Throughout this document, values are a machine-learned model's estimates of what the named functional would produce, not calculations or measurements. Some random noise has been added.

Checked the surrogate r²SCAN+rVV10 work of separation (relaxed, with the impurity staying on whichever surface gives the lower energy) for Ta-terminated CuAl2-structured Ta2B(001) coated with Re(0001), with 13.0 atoms/nm² of chlorine at the boundary (remark: this method has passed no lab check, and failed one on pairs that react) and got 1.40 J/m^2.
With surrogate DFT-r2SCAN, the interfacial work of separation (both surfaces relaxed, impurity retained by the one that binds it more strongly) for CuAu(101) bonded to TaN(110) (rock salt type) with a sheet density of 1.3e15 phosphorus atoms per cm² in between (remark: not checked against measurements) is 0.9 J/m^2.
The surrogate DFT-r2SCAN prediction for the work of separation of the interface between TiN(001) and MnP-structured NiGe(210) containing 0.46 ML of oxygen (remark: not checked against measurements) is about 1.20 J/m^2.
When In(101) on B-type pentoxide-structured Ta2O5(111) with 2.0 atoms of oxygen per square nanometre between them (remark: this method failed a lab check: a work of adhesion's change between two substrates) is treated with surrogate r²SCAN+rVV10, the interfacial work of separation is 0.9 J/m^2.
We consider a layer of Ir(001) on a substrate of ZrO2(-111) (baddeleyite type) with a sheet density of 9.0e14 oxygen atoms per cm² sandwiched between them (remark: this method failed a lab check: a work of adhesion's change between two substrates), for which the surrogate r²SCAN+rVV10 separation energy per unit area (after relaxation, impurity kept on the side that minimizes the energy) is about 1.3 J/m^2.
For Ni(111) on wurtzite-structured AlN(10-10) with 2.4e14 nitrogen atoms per square centimetre trapped beneath the film (remark: not checked against measurements), the surrogate DFT-r2SCAN relaxed separation energy per unit area is 1.86 J/m^2.
Next is a film of Mo(110) on ZrO2(210) (polar orthorhombic hafnia type) with phosphorus at 5.2 atoms per nm² at the interface (remark: not checked against measurements), where surrogate DFT-r2SCAN puts the relaxed work of separation at 0.41 J/m^2.
Method: surrogate DFT-r2SCAN; property: work of separation; structure: the Pd(111)/Al-terminated γ-LiAlO2-structured LiAlO2(101) boundary decorated with boron at a coverage of 0.38 ML (remark: not checked against measurements); value: 1.0 J/m^2.
If surrogate r²SCAN+rVV10 is used for an interface holding 1.33 ML of sulfur between Ga(010) and TiO2(110) (rutile type) (remark: this method failed a lab check: a work of adhesion's change between two substrates), the resulting relaxed film-substrate work of separation is about 0.9 J/m^2.
